ML-r²SCAN gives Rh2Fe2Ir2AlSi [P-4m2] a total DOS at the Fermi energy of 0.54 per eV per atom.
ML-r²SCAN gives Y8RuMn7Bi8 [F-43m] a total DOS at the Fermi energy of 0.27 per eV per atom.
ML-r²SCAN gives MoIn2Pt3 [Cmmm] a total DOS at the Fermi energy of 0.46 per eV per atom.
ML-r2SCAN+rVV10 predicts that Sr2CuTe2F2 [P-4m2] has a total DOS at the Fermi energy of 0.35 per eV per atom.
ML-r²SCAN predicts that Ca2Al9Zn2S [C222] has a total DOS at the Fermi energy of 0.28 per eV per atom.
ML-r²SCAN predicts that La2NiIr3Sn4 [P-4m2] has a total DOS at the Fermi energy of 0.6 per eV per atom.
ML-r²SCAN predicts that Al3Ni2Pd3Pt4 [Cmmm] has a total DOS at the Fermi energy of 0.49 per eV per atom.
ML-r²SCAN predicts that MnZn4 [R-3m] has a total DOS at the Fermi energy of 0.31 per eV per atom.